Estimates from a network trained on simulations (not first-principles results)

Within ML-PBEsol, the PtInTaTi5O (2 1 0) surface (No. 31) is found to have a surface energy of 2.1 J/m^2.

Within ML-r²SCAN with HSE06's shift, amorphous Si19Ga42Se16Te23 (remark: a learned potential made the glass; this method failed a lab check) is found to have a predicted Tauc optical gap of 1.0 eV.

A V_{Mn}^{×} center in MnW5B18 (No. 156) (Mn-rich growth conditions) was studied in ML-r2SCAN, where its energy of formation equals 2.1 eV.

VPt on SiGe(110) was studied in ML-r2SCAN, where its interface energy equals 0.4 J/m^2.

ZnNi7Ca2P3 (No. 119) was studied in ML-r2SCAN, where its bulk modulus K equals 140 GPa.

ZnSc (No. 221) was studied in ML-r2SCAN, where its intrinsic resistivity at 300 K equals 21 μΩ cm.

NiBi2 in contact with Ga2AsSb(001) was studied in ML-r²SCAN with HSE06 band edges (remark: this method failed a lab check), where its n-type Schottky barrier height equals 0.2 eV.

RuRe4Zr5 (No. 123) was studied in ML-r2SCAN, where its bulk modulus K equals 200 GPa.

Within ML-r2SCAN, the Rh5RuLa8 (1 2 1) surface (No. 82) is found to have a vacuum work function of 2.7 eV.

Within ML-r2SCAN, SrZr4Al2Ge6 (Cm) is found to have a bulk modulus K of 100 GPa.

amorphous As21Si6Te73 was studied in ML-HSE06 (remark: a learned potential made the glass), where its predicted band gap Eg excluding band-tail states equals 1.3 eV.

BiCs3AsS15 (No. 9) was studied in ML-r²SCAN and r²SCAN+rVV10, where its static k value equals 8.

ML Bi2Se3 in contact with Co(10-10) was studied in ML-r²SCAN+rVV10, where its energy per unit area to separate the interface into unrelaxed slabs equals 3.2 J/m^2.

TlInO2 (I-42d) was studied in ML-HSEsol (remark: without LO-TO splitting), where its highest phonon wavenumber at q = 0 (without LO–TO splitting) equals 641 cm^-1.

the B2As (1 1 1) surface (No. 225) was studied in ML-r2SCAN, where its surface energy equals 0.9 J/m^2.

Ta5Zn (R3m) was studied in ML-r2SCAN, where its shear elastic modulus equals 59 GPa.

Within ML-DD-r²SCANH with spin-orbit coupling, CdMgGe2P4 (No. 82) is found to have a predicted Eg of 2.1 eV.

Within ML-r2SCAN, WC2 (No. 194) is found to have a direction-averaged coefficient of linear thermal expansion (CLTE) at room temperature of 4 10⁻⁶/K.

Within ML-r2SCAN, In3AgY2 (No. 10) is found to have a ΔHf of -0.5 eV atom⁻¹.

TmAsS (No. 62) was studied in ML-r2SCAN (remark: 4f levels left out), where its predicted Eg equals 0.0 eV.

CoTcLi2H6 (No. 8) was studied in ML-r2SCAN, where its me* equals 1.3 m₀.

Within ML-r²SCAN+rVV10, Nb(110)/orthorhombic perovskite-structured LaInO3(001) (remark: this method failed a lab check) is found to have an interfacial work of separation of 3.1 J/m^2.

Within ML-r2SCAN, a dilute Co impurity in Sn (No. 141) is found to have a dissolution energy from the elemental solute of 1.3 eV.

Within ML-r²SCAN+rVV10, In5RbS8 (No. 12) is found to have a bulk modulus K of 48 GPa.